Estimates, from a fitted model

For each compound: ML-estimated band-gap energy [eV]; ML-estimated Debye temperature [kelvin]; ML-estimated optical dielectric constant; ML-estimated enthalpy of formation from the elements [eV/atom]
CsAgS, 2.49, 131, 4.22, -0.83
Sr3LaTi0.5Mn0.5CrO8, 2.08, 447, 4.73, -3.11
Ga0.8In0.2As0.173Sb0.827, 0.56, 258, 14.3, -0.22
BrLa2Nb2O9, 3.74, 389, 4.58, -3.05
RbCdBiSe3, 1.33, 151, 7.1, -0.73
TeAsP, 0.98, 212, 17.0, -0.04
CdPr2ZnS5, 2.54, 271, 6.7, -1.70
CoZnTe2, 1.11, 211, 9.5, -0.32
Y5Tb3O12F, 5.55, 451, 3.60, -3.93
Cs4Mn0.05Pb0.95I6, 3.28, 95.3, 3.42, -1.45
SnH5CI1.78Br1.22N2, 1.84, 149, 3.87, -0.33
GaBi(SeO3)3, 3.99, 274, 4.08, -1.19
Mn2GaAgTe4 (I-42m), 1.70, 169, 7.7, -0.40
Na2Zn3(SnSe4)2 (Aea2), 2.11, 182, 5.6, -0.76
Ca2.09Ba0.91Al2N4, 3.21, 507, 5.1, -1.31
SnIBr (tin(II) bromide iodide), 2.87, 123, 6.7, -0.66
RbNa2AsSe4, 2.07, 164, 4.42, -0.86
Ba2ScInS5, 2.81, 272, 5.3, -1.94
MgS2O5, 4.86, 378, 2.73, -1.82
Ga5Te8Au, 0.98, 195, 9.7, -0.40
Cs2K3Y3S7, 3.29, 254, 4.18, -1.99
Ag13S3N7O20, 2.72, 169, 3.90, -0.37
Ba1.2Ti0.8N2, 1.69, 332, 6.6, -1.38
Ga2CdGe4Te8, 0.76, 191, 16.0, -0.29